# ML estimates for real and hypothetical materials

Crystal	Functional	Remark	Result
amorphous Ge₄₅Se₄₀Si₁₅	ML-HSE06	a learned potential made the glass	predicted band gap Eg excluding band-tail states 1.7 eV
amorphous Al38Ti37Ta13Si12 oxide	ML-HSE06	a learned potential made the glass	predicted bandgap with tail states 4.3 eV
amorphous Si₀.₆₅Sc₀.₂₅Ti₀.₁OxNy (N/(N+O) = 0.19)	ML-r²SCAN	a learned potential made the glass	predicted bandgap with tail states 2.6 eV
amorphous Sb61La39 oxynitride with 11% N	ML-HSE06	a learned potential made the glass	predicted bandgap with tail states 3.5 eV
amorphous As₁₂Ga₁₂Ge₁₅Se₄₁Te₂₀	ML-HSE06	a learned potential made the glass	predicted band gap Eg excluding band-tail states 1.8 eV
amorphous Si₃₇Te₆₃	ML-HSE06	a learned potential made the glass	predicted band gap Eg excluding band-tail states 1.8 eV
amorphous Si₀.₈₈Y₀.₁₂O₁.₉₄	ML-HSE06	a learned potential made the glass	predicted bandgap with tail states 6.1 eV
amorphous Mg44Si42Y14 oxynitride with 21% N	ML-HSE06	a learned potential made the glass	predicted bandgap with tail states 4.3 eV